trigonal Ni$_{2}$S$_{3}$Sn (space group P$\bar{3}$m1) was studied in ML-r²SCAN+rVV10, where its states at Fermi level with spin-orbit coupling equals 0.293 per eV per atom. Within ML-r2SCAN, monoclinic Bi$_{2}$Ca$_{2}$Ru (space group C2/m) is found to have a states at Fermi level with spin-orbit coupling of 0.505 per eV per atom.